Neural-network predictions for real and hypothetical materials (not calculations)

crystal, space group, method, m_dh* [m0]
monoclinic Hg₂SO₂F₂, P2/c, ML-r2SCAN+rVV10, 2.22